Estimates, from a fitted model

For each compound: ML-estimated band gap [eV]; ML-estimated θ_D [K]; ML-estimated average atomic volume [Å³]
Ti0.9Zr0.1N1.33, 1.04 762 9.89
KSrSiO3F, 6.75 413 15.81
Pb0.95Ti0.995Cu0.005O3, 3.57 318 12.91
Sr3Cr2Cd6As8, 0.38 218 24.1
BaAl0.08Ir3.92S8, 1.13 290 18.40
Sn0.8Ca0.2S, 1.20 250 24.3
RbTaOsO6, 1.69 305 14.84
Rb2P2PdSe6, 1.68 146 29.2
Cd17Dy16Zn8Pt4O57, 2.73 348 13.11
In0.25Ga0.75AgS2, 2.44 240 22.0
Sr2LiGa0.5Fe0.5B4O10, 3.18 478 11.04
BaLaPbS3, 2.18 210 28.3
Sr0.85Bi0.15Se, 1.82 228 29.7
Tl3S4, 1.55 135 26.0
Ge0.3Sn0.7Sb4Te7, 0.35 170 31.7
PtCr0.6V0.4TaO6, 1.77 433 11.23
NaSb(AsO3)2, 3.63 272 15.21
Ba3Sn0.43Bi2.57Se8, 0.80 182 30.7
AgLa0.95Ga0.05S3, 1.77 258 22.1
FeAg0.98Cu0.02S2, 0.79 225 20.6
Ni0.02Fe0.98Si, 0.04 681 11.20
NdPrS3, 2.19 289 23.7
Cs2DyCu3Se0.08Te3.92, 1.32 169 30.2
Ca2NiO2F2, 4.21 487 12.35
Ga1.49Cu0.51S2.9, 2.20 313 20.4
BaO4Pd3 [Pm-3n], 0.33 364 13.31
hexagonal B6BrCs3H12O4 [P63mc], 5.82 242 13.94
Rb2Sn2Br3Cl3, 2.72 144 34.3
Cu3AsO4, 1.29 321 12.17
VBi3O7, 2.34 264 15.03
Cs3Sb0.21Bi1.79Cl9, 3.03 142 33.5
CsGa3O5, 4.62 353 15.14